Estimates for ideal, clean interfaces

monoclinic HfS₃ (001) covered by tetragonal MoO₂ (100); ML-r2SCAN+rVV10 (remark: this method failed a lab check: work of separation); work of separation (WoS): 0.23 J/m²
tetragonal NiF₂ (101) covered by orthorhombic Al₄CO₄ (010); ML-r2SCAN+rVV10; work of separation (WoS): 1.52 J/m²
Fm-3m KI(100) on R-3c ZnCO3(10-14); ML-r2SCAN+rVV10; work of separation (WoS): 0.28 J/m²
orthorhombic NiSi (111) covered by orthorhombic TaB (001); ML-r2SCAN+rVV10; work of separation (WoS): 4.4 J/m²
rhombohedral KPrS₂ (0001) covered by rhombohedral Y₆WO₁₂ (101̄1); ML-r2SCAN+rVV10; work of separation (WoS): 0.67 J/m²
cubic NbFeSb (100) covered by cubic LaS (100); ML-r2SCAN+rVV10 (remark: this method failed a lab check: work of separation); work of separation (WoS): 2.18 J/m²
orthorhombic BaCu₂S₂ (001) covered by rhombohedral MoB₂ (101̄4); ML-r2SCAN+rVV10 (remark: this method failed a lab check: work of separation); work of separation (WoS): 2.5 J/m²
cubic Cu₃NbSe₄ (100) covered by cubic NdN (100); ML-r2SCAN+rVV10; work of separation (WoS): 1.22 J/m²